Provenance: each value below was estimated by a machine-learned model emulating the named method, and none was calculated or measured. Some random noise has been added.

If ML-HSE06 is used for the complex formed when Mo at an interstitial site joins a monovacancy with three P substituted in its first shell in Si, the resulting trap binding energy (last interstitial only, all species neutral, positive if trapped) is 2.41 eV.
In ML-r2SCAN, the relaxed separation energy per unit area associated with TiAl(101) bonded to CaZrO3(001) (orthorhombic perovskite structure) with S at a dose of 9.8e14 cm^-2 in between (remark: not checked against measurements) is 0.6 J/m2.
Q: What is the ML-HSE06 pairwise binding energy for a single Ru atom replacing Ge directly beside the Cr interstitial in Ge (Fd-3m) (remark: all defects neutral)? A: 1.9 eV.
Checked the ML-HSE06 defect-pair binding energy for zinc-blende BAs containing the H-on-As substitution and Cl on the As sublattice as nearest neighbours (remark: all defects neutral) and got 1.9 eV.
What does ML-HSE06 give for the binding energy (separated minus paired, all defects neutral) of Ag at an interstitial site and Co at a site normally held by Si on neighbouring sites in Si (Fd-3m)? 2.0 eV.
For the complex formed when one Mo atom in an interstitial position joins a monovacancy with two Al substituted in its first shell in Si, the neutral-interstitial binding energy expected from ML-HSE06 is 2.55 eV.
Result for substitutional H on the As site paired with the Ru interstitial at nearest-neighbour distance in zinc-blende BAs, ML-HSE06 level, pairing energy (isolated neutral defects minus neutral pair, positive if bound): 4.6 eV.
